{"formula": "Sr2GeSe3", "sg": "P-3m1", "xc": "ML-r²SCAN+rVV10", "mean phonon frequency [cm⁻¹]": 113}
{"formula": "TiCo7In3", "sg": "P-3", "xc": "ML-r2SCAN meta-GGA", "magnetic moment [μB/atom]": 0.95}
{"formula": "Na2AlAsSe4", "sg": "I-4", "xc": "ML-r2SCAN meta-GGA", "r2SCAN gap without SOC [eV]": 2.0}
{"formula": "Rb4ZrTe4", "sg": "P42/nmc", "case": "at 300 K", "xc": "ML-r²SCAN+rVV10", "frequency ω at which the normalized cumulative κL reaches 90% [cm⁻¹]": 50}
{"formula": "Sc2Pt2Si3Ge", "sg": "Cm", "xc": "ML-r2SCAN meta-GGA", "DOS at EF [per eV per atom]": 0.27}
{"formula": "CsAuPo", "sg": "Pmma", "xc": "ML-r²SCAN+rVV10 shifted to the HSE06 gap", "long-wavelength refractive index": 2.7}
{"formula": "Tm3NiRhIn4", "sg": "P-6", "xc": "ML-r²SCAN+rVV10", "R at the reflectance dip [%]": 46}
{"formula": "YAuO3", "sg": "C2/c", "xc": "ML-r2SCAN meta-GGA", "C33 [GPa]": 237}